Surrogate-model predictions

## Ce(111) on Ni2Si(210) (Co2Si structure)
surrogate r2SCAN+rVV10 results
remark: this method has passed no lab check, and failed one on pairs that react
reversible work per unit area to separate the interface into two free surfaces: 3.25 J m-2

## CsICl2(10-11) on a BaWO4(101) substrate
surrogate r2SCAN+rVV10 results
work per unit area to separate the interface into two free surfaces: 0.31 J m-2

## Fm-3m Rh(100) on P63/mmc Hf(10-11)
surrogate r2SCAN+rVV10 results
work per unit area to separate the interface into two free surfaces: 6.03 J m-2

## AuZn(111) on a Sc2C(0001) substrate
surrogate r2SCAN+rVV10 results
work per unit area to separate the interface into two free surfaces: 3.09 J m-2

## Ta2C(01-11) on a Hf(10-10) substrate
surrogate r2SCAN+rVV10 results
work per unit area to separate the interface into two free surfaces: 4.24 J m-2

## Pmn21 Ag3PS4(010) on Fm-3m KF(100)
surrogate r2SCAN+rVV10 results
work per unit area to separate the interface into two free surfaces: 0.23 J m-2

## orthorhombic perovskite-structured YAlO3(100) with a CuZn(110) overlayer
surrogate r2SCAN+rVV10 results
remark: this method failed a lab check: a work of adhesion's change between two substrates
reversible work per unit area to separate the interface into two free surfaces: 1.11 J m-2

## PtGeSe(010) on a FeAs2(101) substrate
surrogate r2SCAN+rVV10 results
work per unit area to separate the interface into two free surfaces: 1.61 J m-2

## PrMg(100) on a BaMoO3(110) substrate
surrogate r2SCAN+rVV10 results
work per unit area to separate the interface into two free surfaces: 2.43 J m-2

## Mo2GaC(0001) on a MoGe2(001) substrate
surrogate r2SCAN+rVV10 results
work per unit area to separate the interface into two free surfaces: 4.28 J m-2

## R-3 ZnPdF6(0001) on Fddd RuGa2(001)
surrogate r2SCAN+rVV10 results
work per unit area to separate the interface into two free surfaces: 3.05 J m-2

## PrPt2(110) on a TiAl3(001) substrate
surrogate r2SCAN+rVV10 results
work per unit area to separate the interface into two free surfaces: 3.66 J m-2

## C40-structured VSi2(0001) with a Ba(110) overlayer
surrogate r2SCAN+rVV10 results
remark: this method has passed no lab check, and failed one on pairs that react
reversible work per unit area to separate the interface into two free surfaces: 1.82 J m-2

## Sc5Si3(0001) on a Pt2Te3(0001) substrate
surrogate r2SCAN+rVV10 results
work per unit area to separate the interface into two free surfaces: 1.78 J m-2

## Fm-3m TbTe(100) on Cmcm FeAl6(100)
surrogate r2SCAN+rVV10 results
work per unit area to separate the interface into two free surfaces: 1.08 J m-2

## I-4 ZnGa2S4(100) on P4/nmm WO3(001)
surrogate r2SCAN+rVV10 results
work per unit area to separate the interface into two free surfaces: 0.21 J m-2

## hexagonal La(0001) on an AgAlS2(101) substrate
surrogate r2SCAN+rVV10 results
remark: this method failed a lab check: work of separation
work per unit area to separate the interface into two free surfaces: 2 J m-2

## P63/mmc Mg(10-11) on R-3m RbSmS2(10-14)
surrogate r2SCAN+rVV10 results
remark: this method failed a lab check: work of separation
work per unit area to separate the interface into two free surfaces: 0.75 J m-2

## Ta2B(001) on a Pt(100) substrate
surrogate r2SCAN+rVV10 results
work per unit area to separate the interface into two free surfaces: 6.66 J m-2

## Nb4AlC3(0001) on a SrNbO3(010) substrate
surrogate r2SCAN+rVV10 results
work per unit area to separate the interface into two free surfaces: 2.59 J m-2

## ScRh3(111) on a BaSb2O6(11-20) substrate
surrogate r2SCAN+rVV10 results
remark: this method failed a lab check: work of separation
work per unit area to separate the interface into two free surfaces: 2.59 J m-2

## Si(100) on a Ba2CaWO6(110) substrate
surrogate r2SCAN+rVV10 results
work per unit area to separate the interface into two free surfaces: 1.12 J m-2

## CrSb(10-10) on a Mo(100) substrate
surrogate r2SCAN+rVV10 results
work per unit area to separate the interface into two free surfaces: 3.59 J m-2

## Im-3m Mo(110) on F-43m CuI(110)
surrogate r2SCAN+rVV10 results
remark: this method failed a lab check: work of separation
work per unit area to separate the interface into two free surfaces: 1.6 J m-2

## M′-fergusonite-structured YTaO4(010) with a Co(0001) overlayer
surrogate r2SCAN+rVV10 results
remark: this method failed a lab check: a work of adhesion's change between two substrates
reversible work per unit area to separate the interface into two free surfaces: 0.95 J m-2

## VN(100) on a MgCu2(111) substrate
surrogate r2SCAN+rVV10 results
work per unit area to separate the interface into two free surfaces: 1.93 J m-2

## MoP2(010) on a Ti(10-10) substrate
surrogate r2SCAN+rVV10 results
work per unit area to separate the interface into two free surfaces: 4.18 J m-2

## ScS(100) on an orthorhombic SrZrO3(010) substrate
surrogate r2SCAN+rVV10 results
remark: this method failed a lab check: work of separation
work per unit area to separate the interface into two free surfaces: 0.91 J m-2

## Tb(10-10) on a NiB(010) substrate
surrogate r2SCAN+rVV10 results
work per unit area to separate the interface into two free surfaces: 3.32 J m-2

## PtGeSe(010) on a CsF(110) substrate
surrogate r2SCAN+rVV10 results
work per unit area to separate the interface into two free surfaces: 0.29 J m-2

## bcc W(100) on a Pt2Si(100) substrate
surrogate r2SCAN+rVV10 results
work per unit area to separate the interface into two free surfaces: 4.39 J m-2

## I4/mcm Pt3Ge(112) on F-43m NdPdBi(110)
surrogate r2SCAN+rVV10 results
remark: this method failed a lab check: work of separation
work per unit area to separate the interface into two free surfaces: 2.57 J m-2